Learned estimates of DFT results (not first-principles results).

NaAsS₂ in P2₁/c, #14 by ML-r²SCAN → high-frequency relative permittivity 5.32
a-Al₀.₅₃Y₀.₄₇O₁.₁₆₇N₀.₂₂₂ by an ML model of a learned potential → mass density ρm 4.12 g/cm³